Rough figures, taken from calculations and perturbed at random

approximate DFT-HSE06 predicts that the Sc-O pair (Sc_{Si}–O_{i}) in 4H-silicon carbide has a binding energy of the complex (energy released on pairing) for Sc_{Si}× + O_{i}• -> (Sc_{Si}–O_{i})• of 1.27 eV. approximate DFT-HSE06 gives the Ga-N pair (Ga_{Si}–N_{O}) in α-quartz silica (remark: the host may rearrange around Ga_Si–N_O(+3); Ga_Si–N_O(+3) may not be converged) a binding energy of the complex (energy released on pairing) for Ga_{Si}• + N_{O}• + h⁺ -> (Ga_{Si}–N_{O})••• of 3.77 eV. approximate DFT-HSE06 gives the Mg-Sr pair (Mg_{Al}–Sr_{La}) in rhombohedral LAO (remark: the host may rearrange around Mg_Al–Sr_La(+2)) a binding energy of the complex (energy released on pairing) for Mg_{Al}•• + Sr_{La}× -> (Mg_{Al}–Sr_{La})•• of 0.82 eV. approximate DFT-HSE06 predicts that the Ba-Sc pair (Ba_{Hf}–Sc_{Hf}) in m-hafnia (remark: the host may rearrange around Ba_Hf–Sc_Hf(-1); the host may rearrange around Ba_Hf(0)) has a binding energy of the complex (energy released on pairing) for Ba_{Hf}× + Sc_{Hf}′ -> (Ba_{Hf}–Sc_{Hf})′ of 0.87 eV. approximate DFT-HSE06 gives Cd on In's site next to O on P's site in zinc-blende InP in F-43m a binding energy of the complex (energy released on pairing) for Cd_{In}′ + O_{P}• -> (Cd_{In}–O_{P})× of 1.08 eV. approximate DFT-HSE06 predicts that the Al-Na pair (Al_{Mg}–Na_{Mg}) in rock-salt magnesium oxide has a binding energy of the complex (energy released on pairing) for Fermi level in the middle of the gap of 0.68 eV. approximate DFT-HSE06 gives F on O's site next to a vacancy of Y in cubic Y2O3 in Ia-3 a binding energy of the complex (energy released on pairing) for neutral defects of 3.87 eV. approximate DFT-HSE06 predicts that the Al-Sn pair (Al_{Ga}–Sn_{Ga}) in wurtzite gallium nitride has a binding energy of the complex (energy released on pairing) for Al_{Ga}× + Sn_{Ga}• -> (Al_{Ga}–Sn_{Ga})• of 0.24 eV. approximate DFT-HSE06 predicts that Cl on Te's site next to P on Te's site in zinc-blende CdTe in F-43m has a binding energy of the complex (energy released on pairing) for neutral defects of 1.62 eV. approximate DFT-HSE06 predicts that the C-F pair (C_{O}–F_{O}) in monoclinic zirconium dioxide (remark: the host may rearrange around C_O(+4)) has a binding energy of the complex (energy released on pairing) for C_{O}•••• + F_{O}• -> (C_{O}–F_{O})••••• of 0.54 eV. approximate DFT-HSE06 gives the F-O pair (F_{O}–O_{i}) in HfZrO4 (HZO) in Pc, #7 (an ordered alloy) (remark: the host may rearrange around F_O–O_i(+2)) a binding energy of the complex (energy released on pairing) for F_{O}• + O_{i}• -> (F_{O}–O_{i})•• of 0.3 eV. approximate DFT-HSE06 gives the Cu-Sn pair (Cu_{Zn}–Sn_{Zn}) in wurtzite zinc oxide a binding energy of the complex (energy released on pairing) for neutral defects of 0.99 eV.